Learned estimates of DFT results for materials that may not exist.

At the ML-r²SCAN level, Y₃Rh (Pnma, no. 62) shows a density of 5.61 g/cm³.
At the ML-r²SCAN level, La3Si4 (Immm) shows a density of 5.21 g/cm³.
At the ML-r²SCAN level, BaBeH2F2 (Pnma) (at 300 K) shows a lattice thermal conductivity in 100 nm grains of 1.77 W/(m K).
At the ML-r²SCAN level, Y₃Au₄Zn₂ (Imm2, no. 44) shows a rms Fermi velocity of 4.95 ×10⁵ m/s.
At the ML-r2SCAN+U level, Ba₃Al₃TaSi₂O₁₄ (P321, no. 150) shows a highest longitudinal phonon frequency at gamma of 1049 cm-1.
At the ML-r2SCAN+rVV10 level, CdZnInOF₅ (Pna2₁, no. 33) shows a Debye temperature of the mean phonon frequency of 505 K.
According to ML-r²SCAN, LaRhPdSi₂ (I4̄m2, no. 119) has a hydrostatic bulk modulus of 131 GPa.
At the ML-r²SCAN level, SrAl₂Si₂O₈ (P2₁, no. 4) shows a largest longitudinal d of 3.9 pC/N.
According to ML-r²SCAN, neutral Vac_{W} in Yb₂WO₆ (P2₁2₁2₁, no. 19) (tungsten-rich environment) has a change of net moment of -0.09 μB.
According to ML-r2SCAN+rVV10, Te₁₄H₂₁ClO (P2₁, no. 4) has a hole density of states mass of 2.27 m_e.
At the ML-r²SCAN level, Hf₅PdZn₄ (P1, no. 1) shows an interband ε2 (0.75 eV) of 46.5.
At the ML-r²SCAN level, Ir2Pd3Ni3 (Immm) shows a mean field temperature of 569 K.
At the ML-r2SCAN+rVV10 level, Sr₁₀AsSe₂N₃O₂ (Cmc2₁, no. 36) shows a hole mass (along c) of 1.88 m_e.
According to ML-r²SCAN, Mg4PdHf3 (R-3m) has a permittivity at 633 nm (ε1) of -7.0.
At the ML-r2SCAN shifted to the HSE06 gap level, Fr₂OsF₆ (P3̄m1, no. 164) shows a refractive index at 589 nm (along c) of 1.61.
According to ML-r²SCAN, Y₅Ga₂Ge (I4/mcm, no. 140) has an elastic constant (C33) of 77 GPa.